1. La5CrPb3 (P-62m, hexagonal): ML-r2SCAN formation energy -0.56 eV/atom
2. SrO2(001) with a CoSi2(110) overlayer: ML-r²SCAN+rVV10 (remark: this method failed a lab check) work of separation 3.11 J/m²
3. (010)-oriented HfTe4Pd4Rh3 surface (Pmmn, orthorhombic): ML-r2SCAN work function 4.55 eV
4. ML MoSSe (Se side down) supported on VTe2: ML-r²SCAN+rVV10 with HSE06 band edges (remark: this method failed a lab check) electron barrier 1.19 eV
5. YSc4S4 (C2/m): ML-r2SCAN bulk modulus 88 GPa
6. Sc3Au/a-ZrO2: ML-r2SCAN (remark: a learned potential made the glass; this method failed a lab check) effective work function 3.59 eV
7. Rb2NaH2IO6·4H2O (P-1, triclinic): ML-r²SCAN+rVV10 mean electron effective mass 0.79 m_e
8. In0.25Ga0.75As0.125Sb0.875/In0.0625Al0.25Ga0.6875As0.1875Sb0.8125 on GaSb(001): ML-HSE06+SOC (remark: this method failed a lab check) electron barrier from the first layer into the second 0.23 eV